Q: What does ML-r2SCAN+rVV10 give for triclinic C24H24Cl6Cu2V4O8 (P-1)?
A: The predicted Eg is 1.3 eV.

Task: estimate the ML-r2SCAN+rVV10 result for monoclinic Si4H12N14O2 (P21/c).
Answer: predicted Eg 5.1 eV

Q: What does ML-r2SCAN meta-GGA give for cubic potassium vanadium trioxide (KVO3) (Fd-3m)?
A: The predicted Eg is 2.8 eV.

Q: What does ML-r2SCAN meta-GGA give for monoclinic KIn3Cr2Mg2I12 (C2)?
A: The predicted Eg is 0.4 eV.